Compound & Symmetry & Functional & Stiffness coefficient c$_{33}$ [GPa] \\
\hline
Mn$_4$CuGe & Pmc2$_1$ & ML-r²SCAN & 161 \\
MgInGaTe$_4$ & I$\bar{4}$ & ML-r2SCAN+rVV10 and r2SCAN & 43 \\
Mn$_2$Al$_2$ZnInP$_3$Pd$_{12}$ & I4mm & ML-r²SCAN & 208 \\
BaSr$_2$LaPt & P4/mmm & ML-r²SCAN & 54 \\
La$_3$Ru$_2$B$_2$N$_3$ & I4/mmm & ML-r²SCAN & 291 \\
VRu$_2$ & Fmmm & ML-r²SCAN & 448 \\
Sn$_4$BP & P4/mcc & ML-r²SCAN & 118 \\
Y$_5$Cu$_2$Sc & I4/mcm & ML-r²SCAN & 64 \\
Zr2VCrAu2 & P31m & ML-r²SCAN & 192 \\
TiIrAu & Cmcm & ML-r²SCAN & 309 \\
ScNi3As2 & Imma & ML-r²SCAN & 232 \\
Ca2LaAl & P4/mmm & ML-r²SCAN & 42 \\
Dy2GePPt2 & P-6m2 & ML-r²SCAN & 151 \\
V$_4$NbO$_9$S & R3m & ML-r2SCAN+rVV10 & 127 \\
Co$_5$Ge & C2/m & ML-r²SCAN & 303 \\
C$_{12}$H$_8$MnN$_8$ & P2$_1$ & ML-r2SCAN+rVV10 & 25 \\